Estimated by a model fitted to DFT

When Si in interstitial configuration carrying total charge +2 in polar orthorhombic HfO2 is calculated with surrogate HSE06, the migration barrier is 1.88 eV.
When Cd on Ca's site next to Mo on Ca's site in cubic CaF2 is calculated with ML-HSE06 (remark: shallow levels aren't counted), the transition level above valence band (-2/-3) is 9.03 eV.
We ran ML-predicted r2SCAN on the Nb interstitial in the +4 charge state in CdTe (F-43m) (zinc-blende) and found that its hopping barrier for long-range diffusion is 1.35 eV.
We ran ML-predicted r2SCAN on migration of interstitial Y in Si2N2O (Cmc21) (orthorhombic, charge +3) and found that its energy barrier for diffusion (excluding formation) is 1.13 eV.
We ran surrogate HSE06 on a nearest-neighbor pair of substitutional Te on the O sublattice and a B atom occupying a Ge site in quartz-type GeO2 and found that its energy lowering upon pairing, B_Ge(0) + Te_O(+1) → B_Ge–Te_O(+1) is 3.34 eV.
When C on the Zr sublattice adjacent to one Cl atom in place of a host O atom in monoclinic ZrO2 is calculated with ML-predicted HSE06 (remark: shallow levels aren't counted), the transition level below conduction band (+5/+3) is 4.7 eV.
When Hf migration by the interstitial mechanism in SiO2 (P3221) (α-quartz, charge 0) is calculated with estimated r2SCAN, the migration barrier is 1.4 eV.
We ran estimated HSE06 on La on Zn's site next to Y on In's site in InGaZnO4 (P2/m) (an ordered alloy) and found that its E_B (neutral) is 0.09 eV.
When the 1NN complex of the In_C substitutional defect with N at a site normally held by C in 4H-SiC is calculated with estimated HSE06, the neutral binding energy is 2.47 eV.
We ran surrogate HSE06 on a nearest-neighbor pair of substitutional germanium on the zinc sublattice and a Ga_Zn substitution in zincite (ZnO) and found that its binding energy associated with Ga_Zn(+1) + Ge_Zn(+2) → Ga_Zn–Ge_Zn(+3) is -0.94 eV.
When a complex of carbon in place of one gallium atom and a zirconium atom occupying a gallium site in wurtzite GaN is calculated with ML-HSE06 (remark: shallow levels aren't counted), the +2/+1 thermodynamic level (from VBM) is 2.67 eV.
When migration of interstitial C in SnO2 (P42/mnm) (rutile, charge +2) is calculated with estimated HSE06, the migration barrier is 1.24 eV.